Estimates from a network trained on simulations (not first-principles results)

We ran ML-r2SCAN shifted to the HSE06 gap on orthorhombic Cl2F2Li2O (space group Cmce, no. 64) and found that its refractive index in the long-wavelength limit is 1.69.
When orthorhombic BaCrN2O (space group C222_1, no. 20) is calculated with ML-DFT (r2SCAN), the average sound velocity is 3.23 km s⁻¹.
When orthorhombic MnN2 (space group Pnnm, no. 58) is calculated with ML-DFT (r2SCAN), the Poisson's ratio is 0.216.
We ran ML-DFT (r2SCAN) on Ga2PtCu2Al5 (space group P4/mmm) and found that its Young's modulus E is 122 GPa.
When MgGeN2 (space group Pna21) (at 300 K) is calculated with ML-DFT (r2SCAN), the thermal diffusivity due to phonons is 26.3 mm²/s.
We ran ML-DFT (r2SCAN) on tetragonal Na3NiRh2Ta2 (space group P-4m2, no. 115) and found that its density ρ is 7.43 g/cc.
We ran ML-DFT (r2SCAN) on orthorhombic N33V28 (space group Fmmm, no. 69) and found that its Young's modulus E is 490 GPa.
We ran ML-DFT (r2SCAN) on rhombohedral S4V5 (space group R-3m, no. 166) and found that its position of the lowest plasmon resonance is 21.7 eV.
When monoclinic C4H18CaCl2O8 (space group C2/c, no. 15) is calculated with ML-r2SCAN with spin–orbit coupling, the conduction-band spin-splitting coefficient α is 0.0000 eV Å.
We ran ML-r2SCAN+rVV10 shifted to the HSE06 gap on Rb3Cs3Bi2 (space group P3m1) and found that its direct absorption onset at α = 10 μm⁻¹ is 1.37 eV.
When BaNi4Ga2 (space group P42/mnm) is calculated with ML-DFT (r2SCAN), the bulk resistivity × electron mean free path is 15.7 ×10⁻¹⁶ Ω m².
When rhombohedral AgAu4Mg2Sn (space group R-3m, no. 166) is calculated with ML-DFT (r2SCAN), the intensity reflection coefficient at 650 nm is 76.9 %.